ordered Cs1.75Rb0.25FeI4 [P21] by ML-r2SCAN+U+rVV10 (remark: without LO-TO splitting) → highest zone-center phonon frequency 210 cm⁻¹
Ca3Al2FeF15 [R-3m] by ML-r2SCAN+U+rVV10 → formation energy -3.79 eV per atom
YSc2Zn9 [R-3m] by ML-r²SCAN → estimated band gap 0.00 eV
SnMoIr2PbWO12 [P42nm] by ML-r2SCAN+U (remark: without LO-TO splitting) → highest zone-center phonon frequency 840 cm⁻¹